fwiw the ML-estimated band gap of Bi0.97H0.03FeO3 (space group R3c, #161) is 2.11 eV